# Approximate values from a learned model

Compound	Theory	Interface dipole [eV]
rhombohedral RbHoO2(10-11)/TiO2(100) [P42/mnm] interface	ML-r²SCAN+rVV10	-3.5